Machine-learning estimates, not calculations

1. PdF4 (100) (Fdd2)/SrSi6N8 (010) (Imm2): ML-estimated r2SCAN+rVV10 W_sep 5.3 J/m^2
2. P63/mmc Nb4AlC3(0001) on I4/mmm SrGa4(101): ML-estimated r2SCAN+rVV10 W_sep 3.25 J/m^2
3. R3m NiS(11-20) on R-3m RbNdSe2(0001): ML-estimated r2SCAN+rVV10 (remark: this method failed a lab check: work of separation) W_sep 0.45 J/m^2
4. P63/mmc Mg(0001) on P63/mmc CuAlO2(10-10): ML-estimated r2SCAN+rVV10 (remark: this method failed a lab check: work of separation) W_sep 0.77 J/m^2
5. Cmcm LaRh(010) on I4/mcm W2B(101): ML-estimated r2SCAN+rVV10 W_sep 2.82 J/m^2
6. Fe(110) on Al2O3(11−20) (corundum structure): ML-estimated r2SCAN+rVV10 (remark: this method failed a lab check: a work of adhesion's change between two substrates) W_sep 1.99 J/m^2
7. Mo (110)/LaInO3 (001): ML-estimated r2SCAN+rVV10 (remark: this method failed a lab check: a work of adhesion's change between two substrates) W_sep 2.58 J/m^2
8. Pm-3m ScPt3(100) on I4/mmm Th2N2Te(101): ML-estimated r2SCAN+rVV10 (remark: this method failed a lab check: work of separation) W_sep 1.6 J/m^2
9. Ni3C (10-14) (R-3c)/MgSb2O6 (001) (P4_2/mnm): ML-estimated r2SCAN+rVV10 (remark: this method failed a lab check: work of separation) W_sep 2.94 J/m^2
10. CuAl (001) (C2/m)/VRh3 (100) (Pm-3m): ML-estimated r2SCAN+rVV10 W_sep 4.24 J/m^2
11. Ti2O3 (0001) (R-3c)/HfGe2 (010) (Cmcm): ML-estimated r2SCAN+rVV10 W_sep 2.23 J/m^2
12. InI (001) (Cmcm)/MoTe2 (0001) (P6_3/mmc): ML-estimated r2SCAN+rVV10 W_sep 0.29 J/m^2
13. CaO2 (001) (I4/mmm)/Ba3GeO (010) (Pnma): ML-estimated r2SCAN+rVV10 W_sep 0.92 J/m^2
14. IrGe4 (10-11) (P3_121)/PdCoO2 (0001) (R-3m): ML-estimated r2SCAN+rVV10 W_sep 4.02 J/m^2
15. Sr2PdO3 (001) (Immm)/BaH2 (001) (Pnma): ML-estimated r2SCAN+rVV10 W_sep 0.78 J/m^2
16. Ru (10-11) (P6_3/mmc)/K2PdCl4 (001) (P4/mmm): ML-estimated r2SCAN+rVV10 (remark: this method failed a lab check: work of separation) W_sep 1 J/m^2
17. Ge3N4 (10-10) (P31c)/As2S3 (010) (P2_1/c): ML-estimated r2SCAN+rVV10 W_sep 0.91 J/m^2
18. VNi3 (112) (I4/mmm)/Ni3Si (110) (Pm-3m): ML-estimated r2SCAN+rVV10 W_sep 4.55 J/m^2
19. ZnTiO3 (10-14) (R-3)/Sr2SnS4 (010) (Ama2): ML-estimated r2SCAN+rVV10 W_sep 0.89 J/m^2
20. Ni2In3 (0001) (P-3m1)/MoP (0001) (P-6m2): ML-estimated r2SCAN+rVV10 W_sep 3.26 J/m^2
21. Pt3Si (10-1) (C2/m)/ZnGeAs2 (110) (I-42d): ML-estimated r2SCAN+rVV10 (remark: this method failed a lab check: work of separation) W_sep 1.69 J/m^2
22. RuSe2 (100) (Pa-3)/ZnTe (100) (F-43m): ML-estimated r2SCAN+rVV10 W_sep 1.03 J/m^2
23. P63/mmc Mg(10-10) on R-3m PdCoO2(0001): ML-estimated r2SCAN+rVV10 W_sep 4.57 J/m^2
24. Ir (001)/ZnAl2O4 (001): ML-estimated r2SCAN+rVV10 (remark: this method failed a lab check: a work of adhesion's change between two substrates) W_sep 1.24 J/m^2
25. Ni3Sn4 (001) (C2/m)/RbF (100) (Fm-3m): ML-estimated r2SCAN+rVV10 (remark: this method failed a lab check: work of separation) W_sep 0.35 J/m^2
26. Fm-3m Co2MnGe(100) on Im-3m Li(100): ML-estimated r2SCAN+rVV10 W_sep 2.56 J/m^2
27. Co (0001)/GaPO4 (01−12): ML-estimated r2SCAN+rVV10 (remark: this method failed a lab check: a work of adhesion's change between two substrates) W_sep 1.37 J/m^2
28. I4/mmm Gd2BiO2(103) on P6/mmm BaAg5(10-10): ML-estimated r2SCAN+rVV10 W_sep 1.15 J/m^2
29. ZnSe (110) (F-43m)/Sr2PdO3 (001) (Immm): ML-estimated r2SCAN+rVV10 W_sep 0.53 J/m^2
30. Cu (111) (Fm-3m)/YbHg (100) (Pm-3m): ML-estimated r2SCAN+rVV10 W_sep 2.63 J/m^2
31. Mo2B (101) (I4/mcm)/Y3Ge4 (001) (Cmcm): ML-estimated r2SCAN+rVV10 W_sep 3.46 J/m^2
32. Y (0001)/corundum-type Al2O3 (0001): ML-estimated r2SCAN+rVV10 (remark: this method failed a lab check: a work of adhesion's change between two substrates) W_sep 2.07 J/m^2